Estimates, from a fitted model

Columns: ML-estimated atomic volume [Å^3]; ML-estimated formation enthalpy [eV/at.]; ML-estimated bulk modulus [GPa]; ML-estimated thermal conductivity [W m⁻¹ K⁻¹]
Rb3P5Se4H8O24 = 13.08 -1.70 25.7 1.27
ZnCu₂GeO₄ = 12.10 -1.33 100 2.85
MnCsPO₄ = 16.48 -2.53 43.0 1.48
HfP3 = 16.77 -0.78 116 9.9
Pr₂Br₃N [No. 12] = 27.1 -2.14 38.7 1.22
O8Si6Sr = 14.08 -2.66 70 3.71
TbNa₅Te₄O₁₆ = 12.84 -1.82 87 1.77
LuI3O9 = 15.03 -1.02 40.9 1.21
YbLiTe₂O₈ [No. 13] = 12.21 -1.96 99 4.20
AlHF₁₀B₂ = 11.99 -3.07 13.5 2.33
Pb3FeTa2O9 = 13.44 -2.16 118 1.48
H4C6SeBr3F = 16.09 -0.12 10.0 1.42
Y4Tc2O13 = 12.70 -2.84 120 3.07
K3Rb3Ga2F12 = 17.10 -3.08 36.3 1.32
CdSrSi = 25.7 -0.39 51 2.11
VTlI3 = 34.4 -0.68 18.4 0.57